Crystal, Space group, Case, Theory, Remark, Transition level above valence band (+1/0) [eV]
Sb2Te3, R-3m, interstitial Te, ML-r²SCAN+rVV10 with HSE06 band edges, further charges may be stable, 0.20
Au₃Bi₄Y₃, I4̄3d, Zr substituting for Y (Zr_Y), ML-r²SCAN+rVV10 with HSE06 band edges, further charges may be stable, 0.74
As₃Be₂Ge₂P, C2, S substituting for P (S_P), ML-r²SCAN with HSE06 band edges, further charges may be stable, 0.97
Ti3Sn7O20, Cmmm, N on O's site, ML-HSE06, further charges may be stable, 0.41
CuLiNaP, Pmn2₁, Li-site vacancy (V_Li), ML-HSE06, further charges may be stable, 0.01
CdCu₂GeSe₃Te, Cm, Sb substituting for Ge (Sb_Ge), ML-r²SCAN+rVV10 with HSE06 band edges, further charges may be stable, 0.60
BaCu2O2, I41/amd, Mg on Cu's site, ML-r²SCAN with HSE06 band edges, further charges may be stable, 2.39
CaMg₂Sb₂, P3̄m1, Ho substituting for Ca (Ho_Ca), ML-HSE06, further charges may be stable; 4f levels left out, 1.34
Cu2HgSiTe3Se, Cm, I on Se's site, ML-HSE06, further charges may be stable, 0.70
Ac₂K₃S₆Y, C2/m, Y self-interstitial (Yᵢ), ML-HSE06, further charges may be stable, 3.37
Ag₂In₂Se₃Te, C2, Sn substituting for In (Sn_In), ML-HSE06, further charges may be stable, 0.95
Hf2ZrS6, C2/m, interstitial Zr, ML-HSE06, further charges may be stable, 1.73
Ba₃N₇P₃, P1̄, N-site vacancy (V_N), ML-r²SCAN with HSE06 band edges, further charges may be stable, 2.48
ordered Ga₀.₇₅Al₀.₂₅P, I4̄2m, Mn substituting for Ga (Mn_Ga), ML-HSE06, further charges may be stable, 0.01
orthorhombic Ru₂Si₃, -, Zn substituting for Si (Zn_Si), ML-HSE06, further charges may be stable, 0.14
CGaN₃Zn, P3m1, N self-interstitial (Nᵢ), ML-HSE06, further charges may be stable, 0.61
Ca3SnSe4, Pm-3m, La on Ca's site, ML-r²SCAN with HSE06 band edges, further charges may be stable, 0.72
Ca₂Hf₂O₉Y₂, Pbcn, Zr substituting for Y (Zr_Y), ML-r²SCAN with HSE06 band edges, further charges may be stable, 5.38
As₈GeSiSn₂Zn₄, Pbam, As-site vacancy (V_As), ML-r²SCAN with HSE06 band edges, further charges may be stable, 0.37
Pt₂S₄Te, P2/m, Br substituting for S (Br_S), ML-r²SCAN with HSE06 band edges, further charges may be stable, 0.63
ErLiO₂, R3̄m, O-site vacancy (V_O), ML-HSE06, further charges may be stable; 4f levels left out, 4.27
As₂CaO₆, Cc, Pd substituting for Ca (Pd_Ca), ML-r²SCAN with HSE06 band edges, further charges may be stable, 1.82
GaLiO₃Sr, I4̄, H interstitial defect (Hᵢ), ML-HSE06, further charges may be stable, 4.12
cubic BN, -, C substituting for N (C_N), ML-r²SCAN with HSE06 band edges, further charges may be stable, 0.30